Zr3AuCu3 (Cmcm) was studied in ML-r2SCAN meta-GGA, where its plasma frequency equals 2.96 eV. Within ML-r²SCAN with HSE06's shift, Hf₁₆.₇Zr₁₅.₇Al₃.₂O₅₄.₁N₁₀.₃ glass (remark: a learned potential made the glass; this method failed a lab check) is found to have a predicted Tauc gap of 3.91 eV. orthorhombic GeS(001) grown on layered hexagonal MgMoN₂(10-12) was studied in ML-r²SCAN+rVV10 (remark: this method failed a lab check), where its work of separation equals 1.28 J/m². rhombohedral KH₃ (No. 160) was studied in ML-r2SCAN meta-GGA, where its energy of formation equals -0.16 eV per atom. Pb(111) on SnO2-ended BaSnO3(001) (cubic perovskite structure) was studied in ML-r²SCAN+rVV10 with HSE06 band edges, where its electron barrier equals -0.12 eV. Within ML-r2SCAN meta-GGA, the (110) surface of ZrTiPd2 (Fm-3m) is found to have a work function of 3.83 eV. Within ML-HSE06 + SOC, In0.5Ga0.5As/Hg0.1875Zn0.8125S0.375Se0.625 on GaAs(001) (remark: this method failed a lab check) is found to have an electron barrier from the first layer into the second of 0.15 eV. Within an ML model of a dielectric-dependent hybrid + SOC, LaSc₀.₇₅Y₀.₂₅O₃/Sr₀.₅Ca₀.₅HfO₃, (001) orientation, at the in-plane lattice constant of Ba₀.₅Ca₀.₅HfO₃ (remark: this method failed a lab check) is found to have a hole barrier from the first layer into the second of 0.55 eV. Within ML-HSE06 hybrid DFT, monoclinic InThMgLaO₆ (No. 7) is found to have a predicted band gap of 5.42 eV. Within ML-r2SCAN meta-GGA, Y in the Ag matrix (T = 700 K) is found to have a free energy of segregation to grain boundaries of -0.39 eV. Within ML-r2SCAN meta-GGA, Al in dilute solid solution in bct indium is found to have a heat of solution from its element of 0.55 eV. monoclinic Cd₃O₂Cl₂ (No. 14) was studied in ML-r2SCAN meta-GGA (remark: without LO-TO splitting), where its top optical phonon equals 521 cm⁻¹. monoclinic MnNaBrCl₆ (No. 8) was studied in ML-r²SCAN+U+rVV10, where its mean electron mass equals 2.9 electron masses. tetragonal Al₂HgS₄ (No. 112) was studied in ML-HSE06 hybrid DFT, where its predicted band gap equals 2.96 eV. Within ML-r²SCAN+rVV10, the (110) surface of ZnCdSe4O10 (P21/c) is found to have an ionization potential of 6.79 eV. Within ML-r²SCAN+rVV10, trigonal LaSb₇Te₄Rh₆Au (No. 164) is found to have a plasma frequency of 2.50 eV. a Sc₃Ni/a-HfO₂ gate stack was studied in ML-r2SCAN meta-GGA (remark: a learned potential made the glass; this method failed a lab check), where its effective work function equals 3.34 eV. Within ML-r2SCAN meta-GGA, the (100) surface of BaCaLa2 (P4mm) is found to have a work function of 2.57 eV. Within ML-r²SCAN+rVV10, tetragonal Au₂NiTi₃ (No. 99) is found to have a shear modulus of 58 GPa. orthorhombic Gd₄KH₃Br₈ (No. 25) was studied in ML-r2SCAN meta-GGA, where its shear modulus equals 11.6 GPa. Within ML-r²SCAN+U, MnPtSbO6 (P4/nmm) (at 300 K) is found to have an isotopically pure lattice thermal conductivity of 22.7 W/(m K). monoclinic Cu₂Na₃O₄ (No. 14) was studied in ML-HSE06 with spin-orbit coupling where it matters, over all directions, where its mean electron mass equals 1.65 electron masses. Within ML-r2SCAN meta-GGA, triclinic Hf₂Ca₁₃Li₆Si₁₂O₄₄ (No. 2) (temperature: 300) is found to have a mean lattice thermal conductivity with one isotope of each element at 300 K by the Boltzmann equation in r2SCAN of 2.04 W/(m K). rhombohedral Al₃FeLu₂ (No. 166) was studied in ML-r2SCAN meta-GGA, where its plasma frequency equals 4.01 eV. Within ML-HSE06 hybrid DFT, a N-for-Ge substitution in monoclinic GaNa₅Ge₂ (No. 11) (remark: further charges may be stable) is found to have a transition level above valence band (+1/0) of 0.43 eV. InGaAs (In fraction 0.375)/In₀.₈₁₂₅Ga₀.₁₈₇₅As₀.₆₂₅P₀.₃₇₅, (001) orientation, at the in-plane lattice constant of Si₀.₇₅Ge₀.₂₅ was studied in ML-HSE06 + SOC (remark: this method failed a lab check), where its hole barrier from the first layer into the second equals 0.08 eV. Within ML-r2SCAN meta-GGA, trigonal MoIn₂O₆(10-12) surface (No. 151) (from the bulk band edges) is found to have an ionization potential of 7.84 eV. amorphous Cu61Al21Ti18 oxide was studied in ML-r2SCAN meta-GGA (remark: a learned potential made the glass), where its static dielectric constant equals 14.7. Within ML-PBE0, Dy2Pd2O7 (Fd-3m) is found to have a static permittivity of 15.2. Within ML-r2SCAN meta-GGA, rhombohedral Ni₄Co₅(10-14) surface (No. 166) is found to have a work function of 4.60 eV. Within ML-r2SCAN meta-GGA, monoclinic Th₃Co₃Ge₃Pd₄ (No. 12) is found to have a plasma frequency of 2.13 eV. Within ML-r²SCAN+rVV10, cubic Mg₂Ge(111) grown on rhombohedral TlBiS₂(10-14) (remark: this method failed a lab check) is found to have a work of separation of 0.88 J/m².